Rough figures, taken from calculations and perturbed at random.

With the approximate r2SCAN+rVV10 with HSE06 band edges functional, the conduction band offset (film relative to the substrate) for KCuO2(010)/SrAl4O7(100) works out to about -2.5 eV.
Next is the 2D heterostructure MoTeSe/WSSe, where approximate r2SCAN+rVV10 with HSE06 band edges puts the conduction band offset (top layer relative to the bottom layer) at about -1.39 eV.
Q: What is the approximate r2SCAN+rVV10 separation work for TaSi2(10-10) on hexagonal La(0001)? A: about 2.77 J m⁻².
With approximate HSE06 hybrid DFT, the energy of segregation to the interface from within Si0.75Ge0.25 for Na in an interfacial interstitial site of the Si0.75Ge0.25/Si(110) heterostructure (at a coverage of 1.19 × 10¹⁴ atoms cm⁻²) (remark: the alloy is an ordered stand-in) is about -0.04 eV.
The approximate r2SCAN meta-GGA prediction for the lowest energy found at a separation of 4.47 Å relative to the nearest-neighbor pair (charge state -3) of Ca on Ga's site next to Li on Ga's site in beta-Ga2O3 (C2/m) is about -0.03 eV.
Density functional theory with approximate HSE06 + spin-orbit coupling puts the conduction band offset (second layer relative to the first layer) for an In0.125Al0.1875Ga0.6875N/GaN heterostructure, strained to GaN (10−10) at about 0.21 eV.
Approximate r2SCAN+rVV10 predicts the separation work for Ti3Al(10-10) on TiO2(101) (I41/amd) (remark: this method failed a lab check: work of separation) to be about 2.90 J m⁻².
The approximate r2SCAN meta-GGA number for the lowest energy found at a separation of 3.75 Å relative to the nearest-neighbor pair (charge state -3) of a vacant Zr site next to F on the O site in monoclinic zirconia (remark: F_O–v_Zr can rearrange into a lower defect) is 0.8 eV.
With exchange and correlation described by approximate r2SCAN with HSE06 band edges, the hole Schottky barrier for an Y3Si5/Si(111) stack, with interfacial Ti (remark: this method failed its lab check) is 0.6 eV.
For the Co(10-10)/monolayer PtSe2 contact (remark: this method failed a lab check: a barrier's change between two contacts, against spectra), the approximate r2SCAN+rVV10 with HSE06 band edges hole Schottky barrier is 0.72 eV.
Going by approximate r2SCAN+rVV10 with HSE06 band edges, the valence band offset (bottom layer relative to the top layer) for BiI3 on In2Se3-down (remark: this method failed a lab check: barrier for holes) should be 1.10 eV.
As for IrF3(10-14)/BaSnO3(110), the valence band offset (film relative to the substrate) with approximate r2SCAN+rVV10 with HSE06 band edges comes out at about 2.08 eV.
With the approximate HSE06 hybrid DFT functional, the (+1/0) level's depth below the conduction band minimum for C on the O site next to Al on the Si site in quartz (silica) (P3221) (remark: Al_Si–C_O(0) has rearranged away from the named sites) works out to about 4.4 eV.
Applied to Se in place of Ge or Si at the interface of Ge on Si0.25Ge0.75(001) (1.59×10¹⁴ per cm²) (remark: the alloy is an ordered stand-in), approximate HSE06 hybrid DFT gives the energy to move the impurity from the Si0.25Ge0.75 interior to the germanium interior as about 0.04 eV.
The valence band offset (bottom layer relative to the top layer) for the 2D heterostructure MoSeTe/WS2 (remark: this method failed a lab check: barrier for holes), according to approximate r2SCAN+rVV10 with HSE06 band edges, is -1.13 eV.
Approximate r2SCAN meta-GGA | S on the O site next to C on the O site in alpha-quartz silica (P3221) (remark: C_O–S_O(-1) has rearranged away from the named sites) | binding energy of the complex (positive = bound) for C(O)^{-1} + S(O)^{0} → (C(O)-S(O))^{-1} | 0.93 eV
